vanadium monoboride (101)/thallium(0001) interface by ML-r²SCAN+rVV10 (remark: this method failed a lab check) => work of adhesion (capped at twice the metal surface energy) 0.9 J/m²